Within ML-HSE06 hybrid DFT, Pb15PS32 (P1) is found to have a predicted E_g of 0.20 eV. Within ML-r2SCAN meta-GGA, trigonal FrK2LuP2O8 (P-3m1) is found to have an electron effective mass of 0.46 m_0. A pair of Ni_Y and Y_Ni antisite defects in cubic SnNi2Y (Fm-3m) (charge: 0) was studied in ML-r2SCAN meta-GGA, where its swap energy ΔE_swap for two nearby atoms equals 2.11 eV. Within ML-r2SCAN+rVV10, a-Zr0.45La0.34Hf0.21O1.83 (remark: a learned potential made the glass) is found to have a density (d) of 6.54 g/cm3. monoclinic WNbCa2O6 (P2_1/c) was studied in ML-r2SCAN meta-GGA, where its m_h* equals 2.88 m_0. Within ML-r2SCAN meta-GGA, triclinic CaBaAs2O7 (P-1) (at 300 kelvin) is found to have a κ_lat without phonon-isotope scattering of 1.17 W m-1 K-1. Within ML-r2SCAN meta-GGA, monoclinic Al7TbN8 (Cm) is found to have an average linear thermal expansion coefficient at 300 K of 3.5 ppm/°C. Within ML-r2SCAN meta-GGA, tetragonal Ni2SiO4 (I4_1/a) is found to have an E_form of -1.94 eV per atom. orthorhombic LaRh(010) on a cubic CaS(100) substrate was studied in ML-r2SCAN+rVV10 with HSE06 band edges (remark: this method failed a lab check), where its n-type SBH equals 0.48 eV. amorphous hafnium zirconium oxide (Hf0.96Zr0.04O2) was studied in ML-r2SCAN with HSE06's shift (remark: a learned potential made the glass; this method failed a lab check), where its predicted band gap energy by the Tauc method equals 5.42 eV. Within ML-r2SCAN meta-GGA, the (100) surface of ScCrO4F (C2/m) (from the bulk band edges) is found to have an ionization energy of 9.08 eV. Within ML-r2SCAN+U, trigonal MgAs2O6 (P-31m) is found to have an E_form of -1.85 eV per atom. rhombohedral Pd8Sn2NiTiLa8 (R-3m) was studied in ML-r2SCAN meta-GGA, where its Drude plasma frequency equals 2.30 eV. Within ML-r2SCAN meta-GGA, a-Te0.65Bi0.35O1.82 (remark: a learned potential made the glass) is found to have a low-frequency dielectric constant of 24.6. Within ML-r2SCAN meta-GGA, the (010) face of monoclinic Be2CaSi3B6N12 (Cc) is found to have an E_surf of 2.14 J/m2. Within ML-HSE06 hybrid DFT, rhombohedral Bi6TlNdTe2S9 (R-3m) is found to have a clamped-ion dielectric permittivity ε(∞) of 11.8.